# A fitted model's guesses for known or invented materials (not first-principles results)

We ran ML-HSEsol on Sr5O2(BO3)(BO4) [P21] and found that its estimated band gap is 5.04 eV.
We ran ML-DFT (PBEsol) on Co21Pb2C6 [Fm-3m] and found that its resistivity at 300 K is 92 μΩ cm.
When MgHgZn2S4 [I-42m] is calculated with ML-r2SCAN meta-GGA, the electronic permittivity by r2SCAN is 5.50.
We ran ML-r2SCAN meta-GGA on an YGe2(001) slab [Pmm2] and found that its surface energy is 0.89 J/m².
When Al on Ge's site in CdZnGe2P4 [I-4] is calculated with an ML model of the study of a defect (r2SCAN, against HSE06's band edges) (remark: further charges may be stable), the defect's formation energy in mid-gap, under the growth that favours it is -0.01 eV.
We ran ML-r2SCAN meta-GGA on Sc3Y2TiN6 [C2/m] and found that its shear modulus is 159 GPa.
When BiPdIn3 [Cmcm] is calculated with ML-r2SCAN+rVV10, the estimated band gap is 0.00 eV.
We ran ML-r2SCAN+rVV10 with HSE06 band edges on cubic cadmium sulfide (110) on top of orthorhombic germanium selenide (001) and found that its valence offset (film less substrate) is -1.38 eV.